formula	functional	remark	interfacial work of separation [J/m2]
cubic Ca₃BiN(110)/monoclinic AlGa₃N₄(010) [wurtzite (11-20)], lattice match 2	ML-r2SCAN+rVV10	this method failed a lab check	1.10
cubic PtIn₂(110)/SiO₂(001) [I4̄2d]	ML-r2SCAN+rVV10	this method failed a lab check	1.50
tetragonal MgF₂(101)/trigonal Li₂CeP₂(0001)	ML-r2SCAN+rVV10	this method failed a lab check	0.54
I41/a NbO2(100) on P-3m1 CaO2H2(0001)	ML-r2SCAN+rVV10	this method failed a lab check	0.53
rhombohedral TeO₃(101̄1)/orthorhombic Zn₂SnO₄(010) [spinel (110)]	ML-r2SCAN+rVV10	this method failed a lab check	2.24
trigonal SrZn₂P₂(0001)/orthorhombic ZrTe₅(010)	ML-r2SCAN+rVV10	this method failed a lab check	0.36
tetragonal CaZnF₄(001)/TiO₂(112) [I4₁/amd]	ML-r2SCAN+rVV10	this method failed a lab check	1.39
rhombohedral AlF₃(112̄0)/tetragonal YVO₄(110)	ML-r2SCAN+rVV10	this method failed a lab check	1.54
monoclinic Cu₂SiSe₃(010)/orthorhombic LaOS(201)	ML-r2SCAN+rVV10	this method failed a lab check	0.94
tetragonal Sr₄P₂O(110)/cubic K₂PtCl₆(110)	ML-r2SCAN+rVV10	this method failed a lab check	0.88
hexagonal Ru(0001)/monoclinic NdNbO₄(010)	ML-r2SCAN+rVV10	this method failed a lab check	1.14
R-3m Bi(01-12) on P-1 CaGe2O5(10-1)	ML-r2SCAN+rVV10	this method failed a lab check	0.60
monoclinic Nb₂Se₃(101̄)/tetragonal CdSiAs₂(101)	ML-r2SCAN+rVV10	this method failed a lab check	0.36
orthorhombic TiGe₂(111)/tetragonal WO₃(001)	ML-r2SCAN+rVV10	this method failed a lab check	0.76
cubic Pt(100)/tetragonal Ni₂B(101)	ML-r2SCAN+rVV10	this method failed a lab check	4.66
orthorhombic Zn₂SnO₄(101) [spinel (111)]/cubic Co₃O₄(110)	ML-r2SCAN+rVV10	this method failed a lab check	1.86